Ca$_{4}$P$_{2}$S (Fd-3m)
functional: ML-HSE
estimated band gap with SOC: 2.3 eV

CrGeOGa (Pmc2$_{1}$)
functional: ML-GW (G0W0 from HSE06)
estimated band gap with SOC: 0.7 eV

Ca$_{3}$UBe$_{6}$N$_{8}$ (I4/mmm)
functional: ML-HSE
estimated band gap with SOC: 2.4 eV

Li$_{3}$La$_{3}$PbSe$_{3}$SO (C2/m)
functional: ML-r2SCAN+rVV10
estimated band gap with SOC: 0.6 eV